# ML estimates for possibly hypothetical materials (not calculations)

## V2PdSe (space group P2_1/m)
ML-r2SCAN results
bare plasma frequency ωpl: 1.81 eV

## Pt3P4 (space group P-1), P_Pt + Pt_P antisite pair, charge: 0
ML-r2SCAN results
energy cost of swapping two nearby atoms: 3.35 eV

## Pt2Ga3 on InGaP2(001)
ML-r2SCAN results
interfacial energy σ: 0.80 J m-2

## Ni2GeC (space group P6_3/mmc)
ML-r2SCAN results
remark: without LO-TO splitting
ω_max(Γ): 699 cm^-1

## glassy Nb26Y3.6O70.4
ML-r2SCAN+rVV10 results
remark: a learned potential made the glass
Young modulus: 70 GPa

## K2CdAu4S4 (space group Ibam)
ML-r2SCAN results
remark: without LO-TO splitting
ω_max(Γ): 360 cm^-1

## GaBF4 (space group P2_13)
ML-r2SCAN results
formation enthalpy: -2.58 eV atom⁻¹

## Mg2SnGeAs4 (space group I-4), As vacancy
ML-r2SCAN+rVV10 with HSE06 band edges results
remark: further charges may be stable
(0/-) thermodynamic transition level above the valence band edge: 0.76 eV